interface of Al0.375In0.625As with Al0.25Ga0.75As0.5P0.5 grown on In0.0625Ga0.9375As(001) by ML-HSE06 + SOC (remark: this method failed a lab check) → Ec(second layer) - Ec(first layer) 0.29 eV
interface of GaAs with Cd0.375Mg0.625Se0.8125Te0.1875 grown on Zn0.25Cd0.75Se(001) by ML-HSE06 + SOC (remark: this method failed a lab check) → Ec(second layer) - Ec(first layer) 0.50 eV
interface of In0.5625Ga0.4375As0.3125P0.6875 with Ga0.1875Al0.8125As grown on GaAs(110) by ML-HSE06 + SOC (remark: this method failed a lab check) → Ec(second layer) - Ec(first layer) 0.22 eV
interface of MgSe0.125S0.875 with In0.4375Al0.5625As0.1875Sb0.8125 grown on InP(001) by ML-HSE06 + SOC (remark: this method failed a lab check) → Ec(second layer) - Ec(first layer) -0.17 eV
interface of In0.25Ga0.75As0.5625P0.4375 with GaSb0.1875As0.8125 grown on GaAs(110) by ML-HSE06 + SOC (remark: this method failed a lab check) → Ec(second layer) - Ec(first layer) 0.01 eV
interface of Al0.4375Ga0.5625As0.4375P0.5625 with Ga0.6875In0.3125P grown on GaAs(001) by ML-HSE06 + SOC (remark: this method failed a lab check) → Ec(second layer) - Ec(first layer) 0.13 eV
interface of AlSb with AlSb0.5625P0.4375 grown on InP(110) by ML-HSE06 + SOC (remark: this method failed a lab check) → Ec(second layer) - Ec(first layer) 0.05 eV
interface of MgS0.4375Se0.5Te0.0625 with Cd0.1875Zn0.8125Se grown on Zn0.0625Cd0.9375S(001) by ML-HSE06 + SOC (remark: this method failed a lab check) → Ec(second layer) - Ec(first layer) -0.70 eV
interface of AlSb0.6875As0.3125 with GaP0.9375As0.0625 grown on GaAs(001) by ML-HSE06 + SOC (remark: this method failed a lab check) → Ec(second layer) - Ec(first layer) 0.12 eV
interface of Ga0.3125In0.6875As with Cd0.6875Zn0.3125Se grown on InP0.875Sb0.125(001) by ML-HSE06 + SOC (remark: this method failed a lab check) → Ec(second layer) - Ec(first layer) 0.31 eV
interface of Al0.3125In0.6875As with GaP0.5As0.5 grown on InP(001) by ML-HSE06 + SOC (remark: this method failed a lab check) → Ec(second layer) - Ec(first layer) 0.18 eV
interface of Al0.6875Ga0.3125As0.75Sb0.25 with In0.1875Al0.25Ga0.5625As0.875Sb0.125 grown on GaAs(001) by ML-HSE06 + SOC (remark: this method failed a lab check) → Ec(second layer) - Ec(first layer) -0.14 eV
In0.6875Al0.3125As/In0.25Al0.5625Ga0.1875As0.4375Sb0.5625 on GaSb(001) by ML-HSE06 + SOC (remark: this method failed a lab check) → Ec(second layer) - Ec(first layer) 0.62 eV
interface of InSb0.125As0.875 with ZnTe0.9375S0.0625 grown on GaSb(110) by ML-HSE06 + SOC (remark: this method failed a lab check) → Ec(second layer) - Ec(first layer) 1.39 eV
interface of Al0.9375Ga0.0625As0.5P0.5 with Ga0.75Al0.25As grown on GaP(001) by ML-HSE06 + SOC (remark: this method failed a lab check) → Ec(second layer) - Ec(first layer) 0.45 eV
In0.125Ga0.875As/MgS0.875Se0.125 on InP(001) by ML-HSE06 + SOC (remark: this method failed a lab check) → Ec(second layer) - Ec(first layer) 1.01 eV
In0.125Al0.5625Ga0.3125As/In0.75Al0.25As0.5P0.5 on InP(001) by ML-HSE06 + SOC (remark: this method failed a lab check) → Ec(second layer) - Ec(first layer) -0.29 eV
interface of Hg0.25Cd0.75S0.8125Se0.1875 with Ga0.375In0.625P grown on AlP(001) by ML-HSE06 + SOC (remark: this method failed a lab check) → Ec(second layer) - Ec(first layer) 0.90 eV
interface of In0.3125Al0.6875As0.5Sb0.5 with AlAs0.125P0.25Sb0.625 grown on InP(001) by ML-HSE06 + SOC (remark: this method failed a lab check) → Ec(second layer) - Ec(first layer) -0.18 eV
interface of CdSe with Zn0.1875Cd0.8125Se0.375Te0.625 grown on Hg0.3125Mg0.6875Se(001) by ML-HSE06 + SOC (remark: this method failed a lab check) → Ec(second layer) - Ec(first layer) 0.48 eV
interface of Cd0.5625Mg0.4375S0.5Se0.5 with Mg0.875Cd0.125S grown on GaAs(001) by ML-HSE06 + SOC (remark: this method failed a lab check) → Ec(second layer) - Ec(first layer) 0.71 eV
interface of In0.375Ga0.625As0.0625Sb0.9375 with GaAs grown on Si(001) by ML-HSE06 + SOC (remark: this method failed a lab check) → Ec(second layer) - Ec(first layer) 0.21 eV
interface of In0.1875Al0.375Ga0.4375N with Al0.8125In0.1875N grown on GaN(0001) by ML-HSE06 + SOC (remark: this method failed a lab check) → Ec(second layer) - Ec(first layer) 0.44 eV
interface of In0.3125Al0.5625Ga0.125N with Ga0.9375Al0.0625N grown on GaN(0001) by ML-HSE06 + SOC (remark: this method failed a lab check) → Ec(second layer) - Ec(first layer) 0.38 eV
interface of Ga0.75Al0.25As with AlN grown on GaN(0001) by ML-HSE06 + SOC (remark: this method failed a lab check) → Ec(second layer) - Ec(first layer) 0.93 eV
In0.3125Ga0.6875As0.75Sb0.25/In0.25Al0.75As on InP(110) by ML-HSE06 + SOC (remark: this method failed a lab check) → Ec(second layer) - Ec(first layer) 0.62 eV
interface of In0.1875Al0.8125As0.8125P0.1875 with In0.3125Al0.25Ga0.4375As0.25P0.75 grown on GaAs(110) by ML-HSE06 + SOC (remark: this method failed a lab check) → Ec(second layer) - Ec(first layer) 0.21 eV
interface of Ga0.4375Al0.5625Sb with ZnTe0.8125Se0.1875 grown on GaSb(110) by ML-HSE06 + SOC (remark: this method failed a lab check) → Ec(second layer) - Ec(first layer) -0.18 eV
interface of Al0.875In0.125As with GaAs grown on AlAs0.875P0.125(001) by ML-HSE06 + SOC (remark: this method failed a lab check) → Ec(second layer) - Ec(first layer) -0.10 eV
interface of In0.4375Ga0.5625As0.5P0.5 with InP0.9375As0.0625 grown on InP(001) by ML-HSE06 + SOC (remark: this method failed a lab check) → Ec(second layer) - Ec(first layer) 0.02 eV
In0.0625Al0.3125Ga0.625N/Mg0.25Zn0.75O on GaN(0001) by ML-HSE06 + SOC (remark: this method failed a lab check) → Ec(second layer) - Ec(first layer) -0.21 eV
interface of In0.125Ga0.875As0.375Sb0.625 with CdS grown on InP(001) by ML-HSE06 + SOC (remark: this method failed a lab check) → Ec(second layer) - Ec(first layer) -0.40 eV